| Formula | Symmetry | Functional | Bulk modulus [GPa] |
|---|---|---|---|
| BaDy2Te4 | P2 | ML-r2SCAN+rVV10 | 38.9 |